Approximate values from a learned model for possibly hypothetical materials (not first-principles results):

We ran ML-r2SCAN on PbNd₂ZrO₇ (lead neodymium zirconium oxide) (Imma) and found that its E<sub>form</sub> is -3.03 eV per atom.

We ran ML-r2SCAN on Zn2MnSe3 (Cc) (temperature: 300) and found that its direction-averaged phonon thermal conductivity of the isotopically pure crystal at 300 K from the Boltzmann transport equation with r2SCAN is 12.0 W/(m K).

We ran ML-r2SCAN on Ba<sub>2</sub>La<sub>2</sub>SiNiAs<sub>5</sub>Pd<sub>9</sub> (C2/m) and found that its rigidity modulus is 32.5 GPa.

We ran ML-RPBE on the (11-21) face of ZrPdZn (P-62m) and found that its S adsorption energy (RPBE) is -2.51 eV.

When La-doped Ta<sub>2</sub>O<sub>5</sub> glass (10 cation % La) is calculated with ML-r2SCAN (remark: a learned potential made the glass), the static dielectric constant ε<sub>0</sub> is 19.4.

We ran ML-r2SCAN+rVV10 on the cobalt aluminide (110)–Al-terminated 211 MAX-structured vanadium aluminum carbide (0001) interface (remark: this method failed a lab check) and found that its interfacial cleavage energy is 3.68 J m-2.

We ran ML-r2SCAN on V<sub>Nb</sub><sup>0</sup> in MgSc<sub>2</sub>NbO<sub>5</sub>N (P1) (Nb-rich) and found that its defect formation enthalpy ΔH<sub>f</sub> is 12.81 eV.

We ran ML-r2SCAN on AgFeCr<sub>2</sub>O<sub>8</sub> (I-4m2) and found that its ion-clamped dielectric constant is 7.21.

We ran an ML model of a dielectric-dependent hybrid + SOC on Sr0.5Ca0.5ZrO3/SrZrO3 on LaScO3(001) (remark: this method failed a lab check) and found that its barrier height for holes going from Sr<sub>0.5</sub>Ca<sub>0.5</sub>ZrO<sub>3</sub> to SrZrO<sub>3</sub> is 0.00 eV.

When Li<sub>2</sub>La<sub>2</sub>CdO<sub>6</sub> (Pc) is calculated with ML-r2SCAN+rVV10, the E<sub>form</sub> is -2.50 eV per atom.

We ran ML-r2SCAN on the (001) surface of VTi3N (Cmcm) and found that its electron work function is 3.94 eV.

When the (10-1) surface of Na2PdCuZn2 (P21/m) is calculated with ML-r2SCAN, the nitrogen adsorption energy calculated with the r²SCAN functional is 0.83 eV.